Ca3Zn2Ag2 (I-42m) by ML-r²SCAN => reflectivity (633 nm) 75 %
NNi2Mn3 (P6/mmm) by ML-r²SCAN => −ε1/ε2 at 633 nm 0.0
Sc4PbS2 (Cmcm) by ML-r²SCAN => C_abs/V of a small sphere in water (400–700 nm) 20 μm²/μm³
BaHo2MgS5 (Pnma) by ML-HSE => electronic polarizability volume 30 Å³ per formula unit
Hf2CuZn3 (Pmm2) by ML-r²SCAN => C66 75 GPa
K2InO2(OH) (Pnma) by ML-HSE => estimated Eg (direct) 3.7 eV
RbTbTa2O7 (P4/mmm) by ML-r²SCAN => shear sound velocity 2.5 km s⁻¹
PbGa2TaO8 (Cmmm) by ML-r²SCAN => energy width ΔE of the hyperbolic window 0.13 eV